These calculated values have been blurred a little, so none is exact.

The approximate r²SCAN (VASP, relaxed) value of the energy of segregation from the bulk for As for Si in the film (site 13, with 6 Ti and 1 Si as neighbours) at a contact of amorphous Ti0.50Si0.50 on Si, sample 8 is -1.02 eV.
The approximate r²SCAN (Ansatz, unrelaxed) data give the energy of segregation from the bulk for the phosphorus impurity occupying silicon site 3 in plane 3, surrounded by 4 Si, at an amorphous Co₀.₅₀Si₀.₅₀ contact on silicon (sample 2) as about -0.79 eV.
Approximate HSE06 (VASP, unrelaxed, k points: 2) puts the energy of segregation from the bulk for the Si/amorphous Ti₀.₅₀Si₀.₅₀ interface (sample 26) with B in place of Si at site 2 of layer 2 (neighboring atoms: 1 Ti and 4 Si) at -1.29 eV.
The energy of segregation from the bulk for the In dopant occupying Si site 22 in the amorphous Ti₀.₅₀Si₀.₅₀ contact film on Si (wide sample 4, neighboring atoms: 8 Ti and 2 Si), according to approximate HSE06 + spin-orbit coupling, is about -0.88 eV.
Evaluating the energy of segregation from the bulk for Ga for Si in plane 4 (site 2, with 4 Si as neighbours) at a contact of amorphous Co0.50Si0.50 on Si, sample 2 with approximate HSE06 + spin-orbit coupling gives about -0.3 eV.
The predicted energy of segregation from the bulk for substitutional Sb on Ge site 4 of plane 3, with 2 Ge and 2 Si nearest neighbors, in sample 15 of an amorphous Ti₀.₅₀(Si,Ge)0.50 contact to Si₀.₅Ge₀.₅, using approximate r²SCAN (VASP, relaxed, spin orbit: False), is -0.85 eV.
We report the approximate HSE06 + spin-orbit coupling energy of segregation from the bulk for the carbon impurity occupying germanium site 24, surrounded by 7 Ti, in an amorphous Ti₀.₅₀(Si,Ge)0.50 film contacting Si₀.₅Ge₀.₅ (wide sample 6) as about -0.52 eV.
In the case of As-doped a-Ti₀.₅₀(Si,Ge)0.50/Si₀.₅Ge₀.₅ contact sample 23 (dopant on Si site 1, layer 3, neighbors: 4 Si), the energy of segregation from the bulk from approximate r²SCAN (Ansatz, on VASP's structure, k points: 4) is about -0.6 eV.
The predicted energy of segregation from the bulk for the antimony impurity occupying germanium site 1 in plane 5, surrounded by 4 Ge, at an amorphous Ti₀.₅₀Ge₀.₅₀ contact on germanium (sample 1), using approximate r²SCAN (VASP, relaxed, k points: 4, spin orbit: False), is -0.3 eV.
The approximate r²SCAN (Ansatz, on VASP's structure) result for the energy of segregation from the bulk of the Si/amorphous Ti₀.₅₀Si₀.₅₀ interface (sample 15) with B in place of Si at site 4 of layer 2 (neighboring atoms: 1 Ti and 4 Si) is about -0.1 eV.
Checked the approximate r²SCAN (VASP, relaxed, spin orbit: False) energy of segregation from the bulk for the antimony dopant replacing silicon at film site 1, next to 2 Ti and 3 Si atoms, in sample 2 of an amorphous Ti₀.₃₃Si₀.₆₇ contact to silicon and got -1.2 eV.
The approximate HSE06 (VASP, unrelaxed, spin: True, spin orbit: False) result for the energy of segregation from the bulk of the Si/amorphous Co₀.₅₀Si₀.₅₀ interface (sample 2) with Sb in place of Si at site 4 of layer 2 (neighboring atoms: 1 Co and 4 Si) is about -1.0 eV.
Question: For the Si/amorphous Co₀.₅₀Si₀.₅₀ interface (sample 2) with Se in place of Si at site 4 of layer 2 (neighboring atoms: 1 Co and 4 Si), what is the energy of segregation from the bulk in approximate HSE06 + spin-orbit coupling? Answer: about -1.6 eV.
The approximate HSE06 + spin-orbit coupling energy of segregation from the bulk for B for Ge in the film (site 5, with 5 Ti and 3 Ge as neighbours) at a contact of amorphous Ti0.50Ge0.50 on Ge, sample 3 is 0.30 eV.
Approximate HSE06 + spin-orbit coupling energy of segregation from the bulk for substitutional Ga on Ge site 3 of plane 4, with 2 Ge and 2 Si nearest neighbors, in sample 10 of an amorphous Ti₀.₅₀(Si,Ge)0.50 contact to Si₀.₅Ge₀.₅: about -0.58 eV.
Approximate HSE06 + spin-orbit coupling energy of segregation from the bulk for As for Si in the film (site 1, with 1 Ni and 3 Si as neighbours) at a contact of amorphous Ni0.50Si0.50 on Si, sample 3: about -0.79 eV.
Using approximate r²SCAN (VASP, relaxed), we find that the energy of segregation from the bulk for Sb for Si in plane 2 (site 4, with 4 Si as neighbours) at a contact of amorphous Pt0.50Si0.50 on Si, sample 2 is -1.05 eV.
